Rough figures, taken from calculations and perturbed at random.

For amorphous Si1O1.45N0.36 on monolayer WS2 (remark: a learned potential made the glass; this method failed its lab check), the approximate r²SCAN with hybrid band edges valence band offset (barrier for holes) is about 2.7 eV.
The E_seg,min that approximate r2SCAN meta-GGA assigns to rhodium in titanium at 800 K is -1.00 eV.
The approximate r2SCAN meta-GGA activation barrier for 3D migration (upper bound) for Hf_i migration in hexagonal lanthanum oxide (P-3m1, q=+4) is 2.3 eV.
The metastable trap depth Ec − Et (0/-) obtained with approximate HSE06 hybrid DFT for the Cu_i–Al_Si complex in alpha-quartz silica (P3221) is about 0.4 eV.
The approximate HSE06 hybrid DFT data give the Eb for neutral defects (positive means attraction) for the O_i–H_i complex in 4H-silicon carbide (P63mc) as 1.44 eV.
Next is the Li_Ga–Be_Ga complex in beta-gallium oxide, where approximate HSE06 hybrid DFT puts the Eb for neutral defects (positive means attraction) at 0.48 eV.
The approximate r²SCAN+rVV10 with HSE06 band edges result for the n-type SBH of YH2(110)/HfSiO4(101) (remark: this method failed a lab check: a barrier's change between two metals on one substrate) is about 2.51 eV.
